Estimated by a model fitted to DFT

{"compound": "beta-Ga2O3", "space_group": "C2/m", "system": "interstitial potassium beside a lanthanum atom occupying a gallium site", "method": "estimated HSE06", "neutral complex dissociation energy [eV]": 0.13}
{"compound": "CuAu-I ordered InGaAs2", "space_group": "P-4m2", "system": "Fe on In's site next to Sc on In's site, an ordered alloy", "method": "ML-HSE06", "binding energy with the Fermi level at the conduction band's bottom [eV]": -0.01}
{"compound": "α-GaN", "system": "1NN complex of substitutional As on the Ga site with the As-on-N substitution", "method": "ML-HSE06", "binding energy (positive if they attract) (As_Ga(+2) + As_N(0) → As_Ga–As_N(+2)) [eV]": 0.46}
{"compound": "silicon", "system": "Au_Si + V_Si complex in the +1 charge state", "method": "ML-estimated r2SCAN", "energy barrier for diffusion (excluding formation) [eV]": 1.28}
{"compound": "4H-SiC", "system": "Al on C's site next to F on C's site", "method": "estimated HSE06", "remark": "shallow levels aren't counted", "+3/+2 charge-state transition energy above the VBM [eV]": 0.03}
{"compound": "rutile GeO2", "system": "C on O's site next to Sb on Ge's site", "method": "estimated HSE06", "energy lowering upon pairing, C_O(+4) + Sb_Ge(+1) → C_O–Sb_Ge(+5) [eV]": -0.86}
{"compound": "3C-GaP", "system": "complex of an interstitial H atom and Sr at a site normally held by Ga at nearest-neighbour separation", "method": "surrogate HSE06", "reaction energy gain for Sr_Ga(-1) + H_i(-1) → Sr_Ga–H_i(-2) [eV]": -0.14}
{"compound": "θ-Al2O3", "system": "Ge-on-Al substitution and one Si atom in place of a host O atom on neighbouring sites", "method": "ML-predicted HSE06", "neutral complex dissociation energy [eV]": 3.41}
{"compound": "low quartz (SiO2)", "system": "copper interstitial beside boron replacing a silicon atom", "method": "surrogate HSE06", "remark": "shallow levels aren't counted", "0/-2 thermodynamic level below the CBM [eV]": 0.92}
{"compound": "h-BN", "system": "complex of La on the B site and the B vacancy", "method": "ML-HSE06", "binding energy for La_B(+1) + v_B(0) → La_B–v_B(+1) [eV]": 4.89}
{"compound": "bulk 2H-MoS2", "system": "Sn_Mo-C_i complex", "method": "surrogate HSE06", "Fermi-level-dependent binding energy at mid-gap [eV]": 2}
{"compound": "periclase (MgO)", "system": "Ge on the Mg sublattice directly beside C occupying one O site", "method": "ML-predicted HSE06", "remark": "shallow levels aren't counted", "transition level for +1/0 relative to the VBM [eV]": 3.11}
{"compound": "AlN", "system": "Si atom at an interstitial site, q = +2, wurtzite", "method": "ML-r2SCAN", "kinetic barrier to long-range diffusion [eV]": 1.34}
{"compound": "SnO2", "space_group": "P42/mnm", "system": "interstitial Fe diffusion, rutile, charge +3", "method": "estimated r2SCAN", "long-range migration barrier [eV]": 0.55}
{"compound": "monoclinic ZrO2", "system": "first-neighbour pair formed by a single N interstitial and the Cr_i defect", "method": "surrogate HSE06", "remark": "shallow levels aren't counted", "ε(-1/-2) measured down from the conduction band edge [eV]": 0.67}
{"compound": "zinc-blende CdTe", "space_group": "F-43m", "system": "extra, interstitial nickel atom beside an extra, interstitial manganese atom", "method": "surrogate HSE06", "binding energy (positive if they attract) (Mn_i(0) + Ni_i(0) → Mn_i–Ni_i(0)) [eV]": 0.25}